Values estimated by a neural network for real and hypothetical materials (not calculations):

When IrY on amorphous ZrO2 is calculated with ML-r²SCAN (remark: a learned potential made the glass), the unrelaxed work of separation is 3.56 J/m².

We ran ML-r²SCAN on a (102) slab of Na2Ho2BeP4O15 (P-1, triclinic) (from the bulk band edges) (remark: 4f levels left out) and found that its ionization potential is 7.54 eV.

When the junction between CdxMg1−xSe (x = 0.875) and aluminum arsenide, coherently strained to (001)-oriented In0.5625Ga0.4375As is calculated with ML-HSE06 + spin-orbit coupling (remark: this method failed a lab check), the hole barrier from the first layer into the second is -0.58 eV.

We ran ML-r²SCAN on Zr6Sc4TaGe2N9 (P-6m2) and found that its shear modulus is 133 GPa.

We ran ML-r2SCAN+rVV10 on sodium magnesium indium selenide (NaMg2InSe4) (Cc, monoclinic) and found that its hole mass is 1.44 m_e.

We ran an ML model of the study of a defect (r2SCAN+rVV10, against HSE06's band edges) on Ta on Si's site in Ge2SiSe6 (C2/c) (remark: further charges may be stable) and found that its defect's formation energy in mid-gap, under the growth that favours it is 1.39 eV.

When Sr21OSe6S8F12 (Cm, monoclinic) is calculated with ML-HSE06, the predicted band gap is 3.74 eV.

We ran ML-r²SCAN on YSc3C2Se2 (P3m1, trigonal) and found that its bulk modulus is 117 GPa.

We ran ML-r²SCAN on Ti2Si (Immm) and found that its plasma frequency is 2.84 eV.

We ran an ML model of the study of adsorption in HSE06 (starting from r2SCAN's structures) on the (111) surface of NaLiNb5N8 (P1) and found that its adsorption energy of NH3 by HSE06 is -1.03 eV.

We ran ML-HSE06 on the (1-10) surface of C11H10Br2AgIN2S2 (P-1) (from the bulk band edges) and found that its ionization potential is 5.80 eV.

When C17H15BrO3S (P-1) is calculated with ML-r2SCANh, the static permittivity is 3.72.

When Ag2MgSiS4 (I-42m, tetragonal) is calculated with ML-r²SCAN, the static permittivity is 7.7.

When a (112) slab of NiCoSeS3 (P2_1, monoclinic) is calculated with ML-r²SCAN, the work function is 5.43 eV.

When the O vacancy (V_O) in ordered PbHf0.5Ti0.5O3 (P4mm, tetragonal) is calculated with ML-HSE06 (remark: further charges may be stable), the transition level above valence band (+1/0) is 3.13 eV.

When amorphous silicon tantalum oxynitride (Si0.6Ta0.4O1.217N0.655) is calculated with ML-r²SCAN (remark: a learned potential made the glass), the formation energy is -2.16 eV/atom.